A fitted model's guesses for materials that may not exist

When an isolated Mn solute atom in A15 W is calculated with ML-r2SCAN, the heat of solution from its element is 0.5 eV.